Estimates, from a fitted model

# ML-estimated formation enthalpy [eV/atom]; ML-estimated Debye temperature θ_D [kelvin]; ML-estimated polycrystalline bulk modulus [GPa]; ML-estimated rigidity [GPa]; ML-estimated thermal conductivity λ [W/(m K)]
Si3Sc4 = -0.89 503 100 60 3.6
sodium orthovanadate = -2.31 427 47 24 2.6
FeNa2GeS4 = -0.93 277 38 16 1.6
SmLa3LiH13 = -0.61 410 59 43 2.5
LaGa0.13Ni4.87 = -0.27 364 140 60 31
Au14Ni8Lu2Er15 = -0.73 206 100 36 12
RuGe2 = -0.27 444 170 90 6.1
Ag3Se2 = -0.11 161 58 14 0.38